Output of a DFT surrogate for materials that may not exist (not calculations)

formula & space group & method & formation energy [eV per atom] \\
\hline
PbNiSe4 & C2/m, No. 12 & ML-r2SCAN+rVV10 & -0.26 \\